Rough figures, taken from calculations and perturbed at random

hexagonal La2O3, La-site Al complexed with the O vacancy (Al_La–V_O); approximate HSE06 hybrid DFT; association energy for (Al_La-V_O)[+1] from Al_La[0] + V_O[+1] (positive = bound): 0.41 eV